# ML estimates for real and hypothetical materials (not simulated directly)

With ML-RPBE, we obtain for SrRu6(111) surface in Pm-3m a RPBE-calculated nitrogen adsorption energy ΔE_N* of -1.01 eV.
With ML-RPBE, we obtain for MnBe3Ga8Cu25(02-21) surface in R3m a RPBE-calculated nitrogen adsorption energy ΔE_N* of 0.08 eV.